These calculated values have been blurred a little, so none is exact.

Approximate r2SCAN (VASP, relaxed, force limit: 0.01) | B for Si in plane 1 (site 2, with 2 Ti, 2 Ge and 2 Si as neighbours) at a contact of amorphous Ti0.33(Si,Ge)0.67 on Si0.5Ge0.5, sample 4 | change in electron barrier height (ΔΦB,n) | about -0.03 eV
The approximate PBE0 E(0/+1) - E_VBM for yttrium-site hafnium next to yttrium-site zirconium in cubic Y2O3 (Ia-3) is 5.32 eV.
For the junction between KTaO3 and K0.5Na0.5Ta0.75Nb0.25O3, coherently strained to (001)-oriented SrTiO3, the barrier height for holes going from KTaO3 to K0.5Na0.5Ta0.75Nb0.25O3 at the approximate dielectric-dependent hybrid + SOC level of theory is about -0.37 eV.
For a vacancy on the gallium sublattice in GaN, the E_CBM - E(-2/-1) at the approximate DFT-HSE06 level of theory is 1.6 eV.
With approximate DFT-r2SCAN, the vacancy formation energy for vacancy-assisted diffusion of substitutional palladium on niobium sites in Nb is about 2.84 eV.
